Output of a DFT surrogate

amorphous Si57Mo43 oxynitride with 6% N | an ML model of a learned potential | dens.: 3.15 g/cc
CsAg₂VSe₃S in Ama2 | ML-r2SCAN meta-GGA | compression modulus: 16.9 GPa
Mg2SmO4 in Pbam, at 300 K | ML-r2SCAN meta-GGA | isotopically pure lattice thermal conductivity: 4.1 W/(m K)
AlGaAs₂(001) with a PtSn overlayer | ML-r2SCAN meta-GGA | interface energy: 0.83 J/m^2
Zn3BeTe4 in I-42m, (001) surface | ML-r2SCAN meta-GGA | surface energy: 0.51 J/m^2
Nb₃P₂ in Pnma, (120) surface | ML-r²SCAN+rVV10 | work function: 4.17 eV
CaCuGa in P-62m | ML-r2SCAN meta-GGA | plasma frequency ω_p: 4.77 eV
Nd2Ni5B4 in C2/m | ML-r2SCAN meta-GGA | G-modulus: 74 GPa